crystal & symmetry & theory & maximum thickness-shear-mode (TSM) coupling coefficient k² [%] \\
\hline
Cd$_{2}$Sn$_{2}$As$_{3}$P & C2 & ML-r²SCAN+rVV10 and r²SCAN & 0.0 \\
Zr3Fe2Tc3Mo3O24 & Pm & ML-r²SCAN+U and HSE06 & 1.0 \\